Surrogate-model predictions

ML-predicted r2SCAN+rVV10 run on tetragonal LaCuOS(102)/trigonal Mg₃Sb₂(0001) finished: work of separation = 0.99 J/m²
ML-predicted r2SCAN+rVV10 run on orthorhombic Ca₂Si(100)/rhombohedral B(10-11) finished: work of separation = 2.7 J/m²
ML-predicted r2SCAN+rVV10 run on Pm-3m TmAu(110) on P4/mmm TaRu(110) finished: work of separation = 3.39 J/m²
ML-predicted r2SCAN+rVV10 run on Pmmn Cu3Al(100) on Fd-3m YNi2(111) finished: work of separation = 3.23 J/m²
ML-predicted r2SCAN+rVV10 run on A15 Cr₃Si(110)/trigonal Ag₂F(01-11) finished: work of separation = 3.25 J/m²
ML-predicted r2SCAN+rVV10 run on tetragonal CrO₂(101)/δ-TaNi₃(001) finished: work of separation = 3.05 J/m²
ML-predicted r2SCAN+rVV10 run on β-DyH₂(111)/hexagonal Mo₂GaC(0001) finished: work of separation = 2.95 J/m²
ML-predicted r2SCAN+rVV10 run on rock-salt ThGe(100)/pyrite-type PdAs₂(100) finished: work of separation = 2.04 J/m²
ML-predicted r2SCAN+rVV10 run on hexagonal TaB₂(10-11)/rhombohedral Ni₃C(01-12) finished: work of separation = 3.94 J/m²
ML-predicted r2SCAN+rVV10 run on Pm-3m HfRu(110) on Fd-3m LuRh2(111) finished: work of separation = 4.46 J/m²
ML-predicted r2SCAN+rVV10 run on CaCu5-type ThIr₅(10-10)/orthorhombic FeAl₆(111) finished: work of separation = 4.26 J/m²
ML-predicted r2SCAN+rVV10 run on Co2Si-type Ni₂Ge(100)/tetragonal Cu₂ZnGeS₄(001) (remark: this method failed a lab check: work of separation) finished: work of separation = 1.56 J/m²
ML-predicted r2SCAN+rVV10 run on Pm-3m PdCu3(110) on Fm-3m YH2(110) finished: work of separation = 2.86 J/m²
ML-predicted r2SCAN+rVV10 run on NiAl(110)/HfSi(111) (remark: this method has passed no lab check, and failed one on pairs that react) finished: work of separation = 2.85 J/m²
ML-predicted r2SCAN+rVV10 run on R-3m B13C2(01-12) on P41212 SiO2(101) (remark: this method failed a lab check: work of separation) finished: work of separation = 2.76 J/m²
ML-predicted r2SCAN+rVV10 run on cubic YZn(110)/orthorhombic Sr₂PdO₃(001) (remark: this method failed a lab check: work of separation) finished: work of separation = 1.71 J/m²
ML-predicted r2SCAN+rVV10 run on B2 TbZn(100)/face-centered cubic Pt(100) finished: work of separation = 5.17 J/m²
ML-predicted r2SCAN+rVV10 run on monoclinic Ni₃Sn₄(001)/NaCl-type InTe(100) finished: work of separation = 1.03 J/m²
ML-predicted r2SCAN+rVV10 run on Fd-3m LaNi2(100) on Fm-3m Au(111) finished: work of separation = 2.83 J/m²
ML-predicted r2SCAN+rVV10 run on orthorhombic CaTi₂O₄(001)/body-centered cubic Li(110) finished: work of separation = 1.25 J/m²
ML-predicted r2SCAN+rVV10 run on Ti(0001)/corundum-type Al₂O₃(11−20) (remark: this method failed a lab check: a work of adhesion's change between two substrates) finished: work of separation = 2.73 J/m²
ML-predicted r2SCAN+rVV10 run on orthorhombic Y₄C₅(100)/cubic LuPd(100) finished: work of separation = 1.94 J/m²
ML-predicted r2SCAN+rVV10 run on α-Co₂Si(101)/rhombohedral KLaS₂(0001) (remark: this method failed a lab check: work of separation) finished: work of separation = 0.47 J/m²
ML-predicted r2SCAN+rVV10 run on tetragonal Hf₃Ge₂(110)/orthorhombic Li₂PdO₂(001) (remark: this method failed a lab check: work of separation) finished: work of separation = 1.94 J/m²